Output of a DFT surrogate (not calculations):

When YSrCu<sub>12</sub>O<sub>8</sub> (P3<sub>1</sub>21, #152) is calculated with ML-r²SCAN+U, the bulk modulus is 96 GPa.

When Ge<sub>12</sub>H<sub>12</sub>GdNaO<sub>12</sub> (C222<sub>1</sub>, #20) is calculated with ML-r²SCAN+rVV10, the formation energy is -1.03 eV/atom.

We ran ML-DD-RSH-CAM on a C-for-P substitution (CP) in AgP<sub>15</sub> (P-1, #2) (remark: further charges may be stable) and found that its transition level above valence band (0/-1) is 0.60 eV.

We ran ML-r²SCAN+rVV10 on Pm-3m NdB6(111) on P63/mmc MoSe2(0001) (remark: this method failed a lab check) and found that its work of separation is 0.44 J/m².

We ran ML-r²SCAN+rVV10 on Sn-terminated SrSnO<sub>3</sub>(010) (orthorhombic perovskite type) with a Tl(0001) overlayer (remark: this method failed a lab check) and found that its work of separation is 0.98 J/m².

When RaHI3O9 (P21/c) is calculated with ML-r2SCAN, the hole mass is 5.1 m_e.

When C on O's site in Zn3(AsO4)2 (P21/c) is calculated with ML-r²SCAN with HSE06 band edges (remark: further charges may be stable), the transition level above valence band (0/-1) is 3.52 eV.

We ran ML-HSE06 on CsK7C7NF4 (C2/m) and found that its predicted band gap is 0.14 eV.